Machine-learning estimates, not calculations

crystal; symmetry; case; functional; remark; result
wurtzite ZnO; -; Zn at an interstitial site in the first coordination shell of B on the Zn sublattice; ML-estimated HSE06; -; Fermi-level-dependent binding energy at the valence band's top -0.15 eV
3C-SiC; F-43m; O_C-Fe_i pair; ML-predicted HSE06; -; energy released by the reaction O_C(+2) + Fe_i(+1) → O_C–Fe_i(+3) -1 eV
Hf0.5Zr0.5O2 in hafnia's polar orthorhombic form, with Hf and Zr in alternate (001) planes; -; P_Zr-W_Hf complex; estimated HSE06; shallow levels aren't counted; transition level above valence band (+2/+1) 3.51 eV
monoclinic HfO2; -; single C atom replacing Hf immediately neighbouring a single Ta atom replacing Hf; estimated HSE06; shallow levels aren't counted; E(-3/-4) − E_VBM 5.14 eV
θ-Al2O3; -; first-neighbour pair formed by a single Nb atom replacing Al and Mg on the Al sublattice; estimated HSE06; -; binding energy of the pair in charge state -1 0.14 eV
monoclinic ZrO2; P21/c; scandium in place of one zirconium atom beside a beryllium atom occupying a zirconium site; surrogate HSE06; shallow levels aren't counted; ε(+1/0) referenced to the valence band edge 0.72 eV
hexagonal GaN; -; one Li atom in an interstitial position next to the N interstitial; ML-estimated HSE06; shallow levels aren't counted; ε(+2/+1) above the valence band maximum 1.11 eV
bulk 2H-WSe2; -; Ca_W-Ge_W complex; estimated HSE06; -; complex binding energy, Ca_W(-1) + Ge_W(0) → Ca_W–Ge_W(-1) 0.57 eV
diamond; -; Cr_i-Li_i complex; ML-predicted HSE06; -; charge-neutral pair binding energy 3.25 eV
CuAu-I ordered InGaAs2; P-4m2; Ta-on-In substitution as a nearest neighbour of Sn at a site normally held by Ga, an ordered alloy; ML-HSE06; -; binding energy of the complex formed via Sn_Ga(+1) + Ta_In(+1) → Sn_Ga–Ta_In(+2) -0.2 eV
Si2N2O; Cmc21; single N atom replacing O and Nb at a site normally held by Si on neighbouring sites; ML-predicted HSE06; -; binding energy of the pair in charge state -2 -0.79 eV
zinc-blende SiGe; -; nearest-neighbor pair of a Sb_Ge substitution and silver at a silicon site, an ordered alloy; ML-HSE06; -; fixed-charge binding energy (q = -1) 0.93 eV
bixbyite In2O3; Ia-3; Al-on-In substitution immediately neighbouring a single Sc atom replacing In; surrogate HSE06; -; binding energy when E_F lies at mid-gap -0.02 eV
alpha-quartz SiO2; -; N on O's site next to interstitial Cu; ML-predicted HSE06; -; complex binding energy, N_O(-1) + Cu_i(-1) → N_O–Cu_i(-2) -0.25 eV
2H-WS2; P63/mmc; Ge-on-W substitution and interstitial Fe side by side; surrogate HSE06; -; defect-pair binding energy for Ge_W(-1) + Fe_i(+1) → Ge_W–Fe_i(0) 1.8 eV
silicon; -; Ag_Si-Cr_i pair; surrogate HSE06; shallow levels aren't counted; +1/0 thermodynamic level below the CBM 0.73 eV
BN; F-43m; tungsten atom occupying a boron site next to a boron vacancy; ML-predicted HSE06; shallow levels aren't counted; thermodynamic 0/-1 level above the valence band 3.24 eV
InGaZnO4; -; interstitial Ar in the 0 charge state, ordered crystalline; ML-r2SCAN; -; migration barrier 1.03 eV
Cu2O; Pn-3m; interstitial manganese diffusion, cuprite, charge +2; estimated HSE06; -; diffusion barrier 0.47 eV
orthorhombic YF3; -; Br_i(+1); surrogate HSE06; -; migration energy 1.04 eV
rock-salt MgO; -; interstitial F as a nearest neighbour of an extra O atom between lattice sites; surrogate HSE06; -; binding energy for all-neutral constituents 0.76 eV
β-Si3N4; -; 1NN complex of Hf occupying one Si site with the N vacancy; ML-HSE06; -; complex binding energy for total charge +3 1.05 eV
wurtzite AlN; P63mc; O_N-Zr_Al pair; ML-HSE06; shallow levels aren't counted; CBM-referenced depth of ε(+2/+1) 1.98 eV
antiferrodistortive SrTiO3; -; complex of one Si atom in place of a host Sr atom and one Mn atom in an interstitial position at nearest-neighbour separation; surrogate HSE06; shallow levels aren't counted; thermodynamic +5/+4 level above the valence band 1.57 eV
β-Ga2O3; -; Lu-on-Ga substitution paired with a single Sc atom replacing Ga at nearest-neighbour distance; ML-predicted HSE06; -; binding energy of the neutral pair 0.05 eV
ZrSiO4; -; Zn_int^+2, zircon-type; estimated HSE06; -; migration barrier 0.09 eV